monoclinic NaHo₃Zr₂O₈F₂ (C2/c), F vacancy (V_{F})
functional: ML-HSE06
remark: further charges may be stable; 4f levels left out
(0/+1) donor level above the valence band: 4.8 eV